ML estimates for known or invented materials (not first-principles results).

Pb2ZnGe2O7 (#1)
functional: ML-r2SCAN meta-GGA
r2SCAN high-frequency relative permittivity: 4.03

Y3ScZn2 (Pmc21)
functional: ML-r2SCAN meta-GGA
formation energy from the elements: -0.26 eV per atom

(11-20)-oriented ordered Mg0.5Hg0.5S surface (#160)
functional: ML-r2SCAN meta-GGA
valence band maximum below the vacuum level: 6.08 eV

CuIrPdRh2 (#71)
functional: ML-r2SCAN meta-GGA
estimated band gap: 0.00 eV

two-layer NaAuBr4 slab
functional: ML-r2SCAN+rVV10
remark: this method failed a lab check
interfacial work of separation: 0.223 J/m^2

amorphous Ge6Sb25Se69
functional: ML-r2SCAN+rVV10
remark: a learned potential made the glass
formation energy per atom: -0.13 eV per atom

4H-SiC channel with an a-TiO2 dielectric
functional: ML-r2SCAN with hybrid band edges
remark: a learned potential made the glass; this method failed a lab check
conduction band offset (barrier for electrons): -0.44 eV

Sr4GeP4 (#137)
functional: ML-r2SCAN meta-GGA
r2SCAN high-frequency relative permittivity: 7.73

PtSn2 on H-terminated diamond(110)
functional: ML-r2SCAN with HSE06 band edges
remark: this method failed a lab check
Schottky barrier height for electrons: 4.91 eV

Mg2Hg2TeS3 (C2)
functional: ML-HSEsol
remark: without LO-TO splitting
top zone-centre optical mode: 343 1/cm

Pt6B (C2/c), (100) surface
functional: ML-r2SCAN meta-GGA
surface energy: 1.64 J/m^2

Ni4B3/AlGaAs2(001) interface
functional: ML-r2SCAN meta-GGA
interfacial energy per unit area (γ_int): 1.32 J/m^2